Machine-learning estimates for possibly hypothetical materials.

- amorphous Ni–Al–Zr alloy (58 at.% Ni, 24 at.% Al and 18 at.% Zr): ML-DFT-r2SCAN (remark: a learned potential made the glass; the modulus is about 15% above a fully relaxed glass's) tensile modulus 119 GPa
- a-Sb–Te–Se (32 at.% Sb, 5 at.% Te and 63 at.% Se): ML-r2SCAN+rVV10 (remark: a learned potential made the glass) tensile modulus 20 GPa
- amorphous Ge54Si18Se28: ML-r2SCAN+rVV10 (remark: a learned potential made the glass) tensile modulus 61 GPa
- a-La<sub>0.68</sub>Mg<sub>0.32</sub>O<sub>x</sub>: ML-r2SCAN+rVV10 (remark: a learned potential made the glass) tensile modulus 85 GPa
- a-Ge–Si–Se (39 at.% Ge, 5 at.% Si and 56 at.% Se): ML-r2SCAN+rVV10 (remark: a learned potential made the glass) tensile modulus 24 GPa
- a-W–N (86 at.% W and 14 at.% N): ML-DFT-r2SCAN (remark: a learned potential made the glass; the modulus is about 15% above a fully relaxed glass's) tensile modulus 236 GPa
- amorphous Ge55Si38S7: ML-r2SCAN+rVV10 (remark: a learned potential made the glass) tensile modulus 94 GPa
- a-Hf<sub>0.55</sub>Ba<sub>0.36</sub>Al<sub>0.05</sub>Zr<sub>0.04</sub>O<sub>x</sub>: ML-r2SCAN+rVV10 (remark: a learned potential made the glass) tensile modulus 80 GPa
- amorphous Nb66Ti26Co8 oxide: ML-r2SCAN+rVV10 (remark: a learned potential made the glass) tensile modulus 80 GPa
- amorphous magnesium silicon oxynitride (Mg<sub>0.76</sub>Si<sub>0.24</sub>O<sub>0.496</sub>N<sub>0.496</sub>): ML-r2SCAN+rVV10 (remark: a learned potential made the glass) tensile modulus 142 GPa
- amorphous As58Zn42 oxide: ML-r2SCAN+rVV10 (remark: a learned potential made the glass) tensile modulus 61 GPa
- amorphous silicon aluminum oxynitride (Si<sub>0.97</sub>Al<sub>0.03</sub>O<sub>0.345</sub>N<sub>1.093</sub>): ML-r2SCAN+rVV10 (remark: a learned potential made the glass) tensile modulus 220 GPa